Predictions of a model fitted to DFT for possibly hypothetical materials:

compound  theory  energy per unit interface area [J/m²]
HfB<sub>2</sub> on an InGaP<sub>2</sub>(110) substrate  ML-r²SCAN  1.6
TiSi on InGaP2(001)  ML-r²SCAN  0.5